Q: What does ML-r²SCAN give for the (100) surface of Sr4Zn5AgGe5Au (P2/m)?
A: The E_vac − E_F is 3.59 eV.

Q: What does ML-r²SCAN give for tetragonal YTaCo4B4 (P4/mmm)?
A: The predicted VBM–CBM gap is 0.00 eV.

Q: What does ML-r²SCAN give for orthorhombic BaNiGe2 (Cmcm)?
A: The ρ(300 K) is 40.0 uOhm cm.

Task: estimate the ML-r²SCAN result for Fe and Ni on each other's sites in FeNiZn2 (P4/mmm) (charge: 0).
Answer: site-exchange energy for two neighboring atoms 0.16 eV